Output of a DFT surrogate (not calculations):

| compound | symmetry | system | theory | remark | result |
|---|---|---|---|---|---|
| Sr2PtGe2 | C2/m, No. 12 | - | ML-DFT-r2SCAN | - | bulk modulus 55 GPa |
| InOCl (2L) | - | - | ML-r²SCAN+rVV10 | this method failed a lab check | work of separation 0.21 J/m² |
| junction between InP and AlGaAs (Al content 62.5%), strained to AlAs (001) | - | - | ML-HSE06+SOC | this method failed a lab check | electron barrier from the first layer into the second 0.5 eV |
| Ir | P63/mmc, No. 194 | scandium dissolved at low concentration | ML-DFT-r2SCAN | - | heat of solution from its element -2.4 eV |
| HoSnN7 | P21, No. 4 | - | ML-r²SCAN0 | - | formation energy -0.2 eV per atom |
| glassy Hf-Ti-O (cation ratio Hf:Ti = 81:19) | - | - | ML-r²SCAN+rVV10 | a learned potential made the glass | Young's modulus 147 GPa |
| Al3Cd | P42/n, No. 86 | - | ML-DFT-PBEsol | - | predicted band gap 0.0 eV |
| CdZnSn2Sb4 | P21 | - | ML-PBEsol+SOC | - | resistivity at 300 K 45 μΩ cm |